# Estimates from a network trained on simulations for possibly hypothetical materials (not simulated directly)

When FeAl6Ge4S12 (space group I-43m) is calculated with ML-r2SCAN+rVV10, the effective mass (holes) is 9 m0.
When Ba5Ca2Te2O9 (space group P6_3mc) is calculated with ML-r2SCAN+rVV10, the effective mass (holes) is 1.7 m0.
We ran ML-DFT (r2SCAN) on Na5Tb3Se6S (space group Pnnm) and found that its effective mass (holes) is 0.9 m0.
We ran ML-r2SCAN+rVV10 on Sn2B2MoP2S10 (space group R3) and found that its effective mass (holes) is 2.4 m0.
When InAgTeS2 (space group I4_1md) is calculated with ML-r2SCAN+rVV10, the effective mass (holes) is 0.8 m0.
We ran ML-r2SCAN+rVV10 on YbI3 (space group C2/m) and found that its effective mass (holes) is 1.6 m0.
We ran ML-r2SCAN+rVV10 on Cs3U2NpS9 (space group P-3m1) and found that its effective mass (holes) is 1.3 m0.
We ran ML-r2SCAN+rVV10 on CuP4N10H10Br2 (space group P-1) and found that its effective mass (holes) is 13 m0.
When LiSrYSe3 (space group C2/m) is calculated with ML-r2SCAN+rVV10, the effective mass (holes) is 0.9 m0.
When RbGaSi3O8 (space group P-1) is calculated with ML-DFT (r2SCAN), the effective mass (holes) is 10 m0.
We ran ML-r2SCAN+rVV10 on BaH3C6F3 (space group Cmc2_1) and found that its effective mass (holes) is 2.9 m0.
When Ge4H6FO6Tb (space group C2/m) is calculated with ML-r2SCAN+rVV10, the effective mass (holes) is 3.1 m0.
When La3BiO6 (space group R-3) is calculated with ML-r2SCAN+rVV10, the effective mass (holes) is 4 m0.
When AgCu3Ga4Te8 (space group P1) is calculated with ML-HSE06 with spin-orbit coupling where it matters, averaged at 300 K, over all directions, the average hole effective mass (HSE06) is 0.4 m0.
When Tl2NaIrF6 (space group Fm-3m) is calculated with ML-DFT (r2SCAN), the effective mass (holes) is 15 m0.
When Rb8BiSb7F32 (space group C2/m) is calculated with ML-DFT (r2SCAN), the effective mass (holes) is 11 m0.
We ran ML-r2SCAN+rVV10 on Ca3Ga2Se6 (space group C2/c) and found that its effective mass (holes) is 0.8 m0.
We ran ML-DFT (r2SCAN) on CaLu2Te4 (space group Pnma) and found that its effective mass (holes) is 0.5 m0.
We ran ML-r2SCAN+rVV10 on LaHBrCl (space group R3m) and found that its effective mass (holes) is 2.7 m0.
We ran ML-DFT (r2SCAN) on SrAg2HfF8 (space group Pmmm) and found that its effective mass (holes) is 13 m0.
When C11H10CuN4O5 (space group P-1) is calculated with ML-r2SCAN+U, the effective mass (holes) is 17 m0.
We ran ML-DFT (r2SCAN) on Ca2Mg(BO3)2 (space group C2/m) and found that its effective mass (holes) is 1.7 m0.
We ran ML-DFT (r2SCAN) on Ac2ScInO6 (space group P2_1/c) and found that its effective mass (holes) is 1.9 m0.
We ran ML-DFT (r2SCAN) on BOBr (space group Pnma) and found that its effective mass (holes) is 2.1 m0.
We ran ML-r2SCAN+rVV10 on CaAgLaSe3 (space group Cmcm) and found that its effective mass (holes) is 1.1 m0.
We ran ML-r2SCAN+rVV10 on C6H8MgIN2 (space group P-1) and found that its effective mass (holes) is 5 m0.
We ran ML-r2SCAN+rVV10 on K2H2Te (space group C2/c) and found that its effective mass (holes) is 4 m0.
We ran ML-r2SCAN+rVV10 on Sr5Sb3F (space group I4/mcm) and found that its effective mass (holes) is 0.4 m0.
When C12H14Cl4CuF2N2 (space group P2_1/c) is calculated with ML-r2SCAN+rVV10, the effective mass (holes) is 11 m0.
When Zr6H5CuN4O2S (space group P2_1/c) is calculated with ML-r2SCAN+rVV10, the effective mass (holes) is 1.2 m0.
We ran ML-r2SCAN+U on KZnF3 (space group Pm-3m) and found that its effective mass (holes) is 1.5 m0.
We ran ML-DFT (r2SCAN) on SrRu2Te5 (space group Pca2_1) and found that its effective mass (holes) is 1.3 m0.